Rough figures, taken from calculations and perturbed at random

| crystal | space group | case | method | position of the +2/+1 level above the VBM [eV] |
|---|---|---|---|---|
| o-HfO2 | Pca21 | W in place of one Hf atom | approximate HSE06 | 2.97 |